| Crystal | Method | Remark | Electron barrier from the first layer into the second [eV] |
|---|---|---|---|
| strontium stannate/La₀.₅Bi₀.₅Al₀.₂₅Sc₀.₇₅O₃ heterostructure, strained to AgTaO₃ (001) | an ML model of a dielectric-dependent hybrid+SOC | this method failed a lab check | 0.7 |
| K₀.₅Ag₀.₅NbO₃/LaSc₀.₅In₀.₅O₃ heterostructure, strained to PrScO₃ (001) | an ML model of a dielectric-dependent hybrid+SOC | this method failed a lab check | 3.4 |
| SrZrO3/Ba0.5Sr0.5Sn0.75Ge0.25O3 on Ba0.5Pb0.5Hf0.75Sn0.25O3(001) | an ML model of a dielectric-dependent hybrid+SOC | this method failed a lab check | -3.0 |
| Ca₀.₅Pb₀.₅Zr₀.₇₅Sn₀.₂₅O₃/barium zirconate heterostructure, strained to PbSnO₃ (001) | an ML model of a dielectric-dependent hybrid+SOC | this method failed a lab check | -0.5 |
| potassium niobate/La₀.₅Y₀.₅ScO₃ heterostructure, strained to PrScO₃ (001) | an ML model of a dielectric-dependent hybrid+SOC | this method failed a lab check | 3.2 |
| Ba0.5Pb0.5Ti0.5Ge0.5O3/CaZrO3 on SrTiO3(001) | an ML model of a dielectric-dependent hybrid+SOC | this method failed a lab check | 1.5 |
| Sr₀.₅Pb₀.₅Zr₀.₇₅Ti₀.₂₅O₃/YLuO₃ heterostructure, strained to Ba₀.₅Pb₀.₅Hf₀.₇₅Sn₀.₂₅O₃ (001) | an ML model of a dielectric-dependent hybrid+SOC | this method failed a lab check | 2.4 |
| β-Al₀.₂₅In₀.₂₅Ga₁.₅O₃/β-In₀.₂₅Ga₁.₇₅O₃ heterostructure, strained to β-Al₀.₂₅Ga₁.₇₅O₃ (010) | an ML model of a dielectric-dependent hybrid+SOC | this method failed a lab check | -0.2 |
| β-Al₁.₂₅Ga₀.₇₅O₃/β-In₀.₂₅Ga₁.₇₅O₃ heterostructure, strained to β-Ga₂O₃ (001) | an ML model of a dielectric-dependent hybrid+SOC | this method failed a lab check | -1.3 |
| potassium niobate/K₀.₅Ag₀.₅Nb₀.₇₅Sb₀.₂₅O₃ heterostructure, strained to KTaO₃ (001) | an ML model of a dielectric-dependent hybrid+SOC | this method failed a lab check | 0.1 |
| lead hafnate/SrHf₀.₇₅Sn₀.₂₅O₃ heterostructure, strained to BaHf₀.₇₅Ti₀.₂₅O₃ (001) | an ML model of a dielectric-dependent hybrid+SOC | this method failed a lab check | 1.9 |
| PbHf₀.₇₅Ti₀.₂₅O₃/YLuO₃ heterostructure, strained to La₀.₅Bi₀.₅ScO₃ (001) | an ML model of a dielectric-dependent hybrid+SOC | this method failed a lab check | 2.9 |
| lead metastannate/KTa₀.₂₅Nb₀.₇₅O₃ heterostructure, strained to LaSc₀.₇₅In₀.₂₅O₃ (001) | an ML model of a dielectric-dependent hybrid+SOC | this method failed a lab check | -0.5 |
| β-Al₁.₅In₀.₅O₃/β-Al₁.₅Ga₀.₅O₃ heterostructure, strained to β-Al₀.₅Ga₁.₅O₃ (2̄01) | an ML model of a dielectric-dependent hybrid+SOC | this method failed a lab check | 0.3 |
| La0.5Y0.5Al0.5Ga0.5O3/CaSnO3 on BaZr0.25Ti0.75O3(001) | an ML model of a dielectric-dependent hybrid+SOC | this method failed a lab check | -2.4 |
| La₀.₅Y₀.₅InO₃/lanthanum scandate heterostructure, strained to LaInO₃ (001) | an ML model of a dielectric-dependent hybrid+SOC | this method failed a lab check | 1.3 |
| strontium hafnate/barium titanate heterostructure, strained to KTaO₃ (001) | an ML model of a dielectric-dependent hybrid+SOC | this method failed a lab check | -2.4 |
| β-Al0.5Ga1.5O3/β-Al0.75In0.5Ga0.75O3 on β-Al0.75In0.25GaO3(001) | an ML model of a dielectric-dependent hybrid+SOC | this method failed a lab check | -0.3 |
| potassium tantalate/Ba₀.₅Sr₀.₅Hf₀.₂₅Ti₀.₇₅O₃ heterostructure, strained to K₀.₅Na₀.₅TaO₃ (001) | an ML model of a dielectric-dependent hybrid+SOC | this method failed a lab check | 0.0 |
| PbTiO3/BaTiO3 on SrGeO3(001) | an ML model of a dielectric-dependent hybrid+SOC | this method failed a lab check | -0.1 |
| KTa₀.₂₅Nb₀.₇₅O₃/lanthanum aluminate heterostructure, strained to SrTiO₃ (001) | an ML model of a dielectric-dependent hybrid+SOC | this method failed a lab check | 2.4 |
| strontium hafnate/Ba₀.₅Sr₀.₅Hf₀.₂₅Ti₀.₇₅O₃ heterostructure, strained to YLuO₃ (001) | an ML model of a dielectric-dependent hybrid+SOC | this method failed a lab check | -2.3 |
| β-Al₁.₂₅Ga₀.₇₅O₃/β-In₀.₂₅Ga₁.₇₅O₃ heterostructure, strained to β-Al₁.₂₅Ga₀.₇₅O₃ (010) | an ML model of a dielectric-dependent hybrid+SOC | this method failed a lab check | -1.7 |
| β-In₀.₂₅Ga₁.₇₅O₃/β-Al₀.₂₅In₀.₂₅Ga₁.₅O₃ heterostructure, strained to β-AlGaO₃ (2̄01) | an ML model of a dielectric-dependent hybrid+SOC | this method failed a lab check | 0.2 |
| BiAl₀.₇₅Lu₀.₂₅O₃/SrZr₀.₇₅Ge₀.₂₅O₃ heterostructure, strained to PrScO₃ (001) | an ML model of a dielectric-dependent hybrid+SOC | this method failed a lab check | 2.1 |
| K₀.₅Ag₀.₅TaO₃/potassium niobate heterostructure, strained to BaHf₀.₇₅Ge₀.₂₅O₃ (001) | an ML model of a dielectric-dependent hybrid+SOC | this method failed a lab check | -0.7 |
| KNbO3/SrZr0.75Sn0.25O3 on SrZr0.5Hf0.5O3(001) | an ML model of a dielectric-dependent hybrid+SOC | this method failed a lab check | 2.8 |
| β-Al₀.₅In₀.₂₅Ga₁.₂₅O₃/β-Al₁.₂₅In₀.₅Ga₀.₂₅O₃ heterostructure, strained to β-Al₁.₂₅Ga₀.₇₅O₃ (001) | an ML model of a dielectric-dependent hybrid+SOC | this method failed a lab check | 0.2 |
| lanthanum indate/Ba₀.₅Pb₀.₅Zr₀.₅Sn₀.₅O₃ heterostructure, strained to KTaO₃ (001) | an ML model of a dielectric-dependent hybrid+SOC | this method failed a lab check | -0.6 |
| strontium hafnate/lanthanum scandate heterostructure, strained to SrTiO₃ (001) | an ML model of a dielectric-dependent hybrid+SOC | this method failed a lab check | 0.4 |
| KTaO3/CaZrO3 on LaScO3(001) | an ML model of a dielectric-dependent hybrid+SOC | this method failed a lab check | 2.0 |
| potassium niobate/PbZr₀.₂₅Ge₀.₇₅O₃ heterostructure, strained to LSAT (001) | an ML model of a dielectric-dependent hybrid+SOC | this method failed a lab check | 1.1 |